Values estimated by a neural network for known or invented materials:

ML-DFT-r2SCAN run on (110) monoclinic BiScO3 surface, from the bulk band edges finished: ionization potential (IP) = 5.49 eV
ML-DFT-r2SCAN run on BaCo in Pm-3m finished: shear modulus = 11.5 GPa
ML-DFT-HSE06 run on Li2Hf2FePtAlSn in R3m, No. 160 finished: estimated bandgap = 1.25 eV
ML-r²SCAN+rVV10 run on amorphous Zr49B27Al13Si11 oxynitride with 29% N (remark: a learned potential made the glass) finished: energy of formation ΔE_f = -2.64 eV atom⁻¹
ML-r²SCAN+rVV10 run on Cu3NbSeS3 in R3m, No. 160 (remark: without LO-TO splitting) finished: highest optical phonon frequency at Γ = 437 cm-1
ML-DFT-r2SCAN run on NiP2N4 in R-3, (11-20) surface finished: ionization potential (IP) = 5.68 eV
ML-DFT-HSE06 run on MnV2O7 in Pa-3 finished: ion-clamped dielectric constant = 4.62
ML-DFT-r2SCAN run on (0001) NaLuYAl7C7 surface in P3m1, No. 156 finished: specific surface energy = 0.83 J/m²
ML-r²SCAN+rVV10 run on melt-quenched amorphous Ga64As24S12 (remark: a learned potential made the glass) finished: tensile modulus = 68 GPa
ML-DFT-r2SCAN run on CdSnP2 in I-42d, Cd and Sn on each other's sites, charge: 0 finished: total energy change on exchanging the positions of two nearby atoms = 0.95 eV
ML-DFT-r2SCAN run on magnesium vanadium oxide MgV2O6 in P42/mnm, No. 136 finished: static dielectric constant = 113
ML-r²SCAN+rVV10 run on melt-quenched amorphous Ta2O5-SnO2-In2O3-HfO2 (23.3 mol% Ta2O5, 20.5 mol% HfO2 and 13.7 mol% In2O3, balance SnO2) (remark: a learned potential made the glass) finished: energy of formation ΔE_f = -2.54 eV atom⁻¹
ML-r²SCAN+rVV10 run on melt-quenched amorphous Al2O3-SrO (27.6 mol% SrO, balance Al2O3) (remark: a learned potential made the glass) finished: ρ = 3.33 g/cm3
ML-r²SCAN+rVV10 with HSE06 band edges run on film of Pt3Sn(111) on ZrO2(111) (baddeleyite type) finished: Schottky barrier Φ_n = 1.85 eV
ML-DFT-r2SCAN run on Zr5Nb5Mo2Ru21W3 in Amm2 finished: shear modulus = 110 GPa
ML-HSE06+D3 run on GdF2 in P63/mmc finished: ΔE_f = -3.65 eV atom⁻¹
ML-HSE06+SOC run on In0.375Ga0.625As0.0625Sb0.9375/In0.1875Al0.125Ga0.6875Sb heterojunction, (001) orientation, at the in-plane lattice constant of GaAs (remark: this method failed a lab check) finished: valence band lineup (In0.375Ga0.625As0.0625Sb0.9375 measured from In0.1875Al0.125Ga0.6875Sb) = 0.08 eV
ML-DFT-r2SCAN run on amorphous SiO2/HfO2 stack with an oxide layer whose cations are 50% cerium and 50% molybdenum (remark: a learned potential made the glass; this method failed a lab check; the HfO2 is largely crystalline) finished: threshold voltage shift = -0.477 V
ML-DFT-r2SCAN run on N3In on a-ZrO2, with 4.5 O/nm² at the interface (remark: a learned potential made the glass) finished: unrelaxed W_sep = 3.16 J/m²
ML-HSE06+SOC run on In0.75Al0.1875Ga0.0625Sb/Hg0.375Mg0.625S0.0625Te0.9375 heterojunction, (001) orientation, at the in-plane lattice constant of InSb (remark: this method failed a lab check) finished: valence band lineup (In0.75Al0.1875Ga0.0625Sb measured from Hg0.375Mg0.625S0.0625Te0.9375) = 0.75 eV
ML-RPBE run on gallium aluminum phosphide GaAl2P3 in Pmn21, No. 31, (010) surface finished: S adsorption energy (RPBE) = 0.10 eV
ML-DFT-r2SCAN run on La2GeBi in Cmcm, No. 63, V_La^{×} defect, La-rich finished: defect formation enthalpy ΔH_f = 3.23 eV
ML-DFT-r2SCAN run on ordered Mo0.125W0.875C in Fm-3m, No. 225 (remark: without LO-TO splitting) finished: highest optical phonon frequency at Γ = 656 cm-1
ML-r²SCAN with hybrid band edges run on amorphous LaDyO3 on Ge7Sn (remark: a learned potential made the glass; this method failed a lab check; 4f levels left out) finished: conduction-band offset ΔE_c (barrier for electrons) = 3.05 eV
ML-DFT-r2SCAN run on K2Ca(HF2)4 in P4/nnc, No. 126 finished: m_e* = 0.60 m0
ML-r²SCAN+rVV10 run on bilayer PdSeO3 (remark: this method failed a lab check) finished: separation work = 0.408 J/m²
ML-DFT-HSE06 run on SbB3O6 in P-1, No. 2 finished: estimated bandgap = 5.62 eV
ML-r²SCAN+rVV10 with HSE06 band edges run on lanthanum arsenide LaAs2 in P21/c, No. 14, O_As defect, in the growth that favours it most (remark: further charges may be stable) finished: defect formation energy with E_F halfway between the VBM and CBM = 1.75 eV
ML-r²SCAN with HSE06 band edges run on SrSiO3 in P-1, No. 2, La_Sr defect, in the growth that favours it most (remark: further charges may be stable) finished: defect formation energy with E_F halfway between the VBM and CBM = -0.90 eV
ML-r²SCAN+rVV10 run on melt-quenched amorphous Bi2O3-doped CaO (8.1 mol% Bi2O3) (remark: a learned potential made the glass) finished: tensile modulus = 64 GPa
ML-HSE06+SOC run on In0.625Al0.25Ga0.125As0.3125P0.6875/Ga0.375Al0.625As heterojunction, (001) orientation, at the in-plane lattice constant of GaAs (remark: this method failed a lab check) finished: conduction band lineup (Al0.625Ga0.375As measured from In0.625Al0.25Ga0.125As0.3125P0.6875) = 0.23 eV
ML-r²SCAN+rVV10 run on Im-3m Ir3Ge7(110) on Pnma Ni2Ge(100) (remark: this method failed a lab check) finished: interface separation energy = 2.84 J/m²